Surrogate-model predictions

## ferroelectric orthorhombic HfO2, Si–Sc complex (Si(Hf)–Sc(Hf))
ML-estimated HSE06 hybrid DFT results
remark: shallow levels aren't counted
(+2/+1) double donor level above the valence band: 0.51 eV

## 3C-CSi, pair made of an interstitial vanadium atom and a C monovacancy
estimated HSE06 hybrid DFT results
E_bind (V(C)^+2 + vanadium(i)^+1 -> (V(C)-vanadium(i))^+3, positive = bound): 1 eV

## wurtzite GaN (P63mc), Mg on Ga's site next to interstitial Cr
surrogate HSE06 hybrid DFT results
E_bind (neutral defects, positive = bound): 3.56 eV